Estimates for ideal, clean interfaces

* R$\bar{3}$ CaSnO$_{3}$(10$\bar{1}$4)/I4mm BaSrTi$_{2}$O$_{6}$(100) [perovskite (110)] interface: ML-estimated r2SCAN+rVV10 work of separation 1.6 J/m²
* Pm-3m FeNi3(111) on F-43m CdSe(111)A: ML-estimated r2SCAN+rVV10 (remark: this method failed a lab check: work of separation) work of separation 1.7 J/m²
* Cmcm BaPd(010)/Pm$\bar{3}$m SrTl(110) interface: ML-estimated r2SCAN+rVV10 work of separation 0.7 J/m²
* P6/mmm YCo$_{5}$(10$\bar{1}$0)/Pm$\bar{3}$m SrTiO$_{3}$(100) interface: ML-estimated r2SCAN+rVV10 (remark: this method failed a lab check: work of separation) work of separation 2.3 J/m²
* Fm$\bar{3}$m Co$_{2}$MnSn(110)/Pnma LaYO$_{3}$(001) interface: ML-estimated r2SCAN+rVV10 (remark: this method failed a lab check: work of separation) work of separation 2 J/m²
* P21/m Ir4Si5(001) on P6/mmm TiB2(0001): ML-estimated r2SCAN+rVV10 work of separation 5.2 J/m²
* I4/mmm ZrAl3(001) on R-3m CaCN2(01-12): ML-estimated r2SCAN+rVV10 (remark: this method failed a lab check: work of separation) work of separation 0.6 J/m²
* Imm2 Cu$_{2}$GeTe$_{3}$(101)/P$\bar{3}$m1 SrMg$_{2}$Bi$_{2}$(0001) interface: ML-estimated r2SCAN+rVV10 (remark: this method failed a lab check: work of separation) work of separation 0.7 J/m²
* Pbca HfO$_{2}$(001)/P4$_{2}$/nmc ZrO$_{2}$(100) interface: ML-estimated r2SCAN+rVV10 work of separation 2.1 J/m²
* Fm$\bar{3}$m BaO(100)/Pm$\bar{3}$m PbTiO$_{3}$(100) interface: ML-estimated r2SCAN+rVV10 work of separation 2.9 J/m²
* Cmcm ZrSi$_{2}$(001)/R$\bar{3}$m RbPrSe$_{2}$(0001) interface: ML-estimated r2SCAN+rVV10 (remark: this method failed a lab check: work of separation) work of separation 0.4 J/m²
* Fm$\bar{3}$m Au(100)/P4/nmm ZrSiSe(001) interface: ML-estimated r2SCAN+rVV10 work of separation 0.8 J/m²